Q: What does ML-r²SCAN give for Fe2Pt3Cu in Cmmm?
A: The plasma frequency is 5.7 eV.

Task: estimate the ML-r²SCAN result for Co3Ag3Zn2 in P-62m.
Answer: plasma frequency 5.3 eV

Q: What does ML-r²SCAN give for Sr6InGa2 in Immm?
A: The plasma frequency is 1.7 eV.

Task: estimate the ML-r²SCAN result for La8ZrTiZn10 in P4/mmm.
Answer: plasma frequency 2.7 eV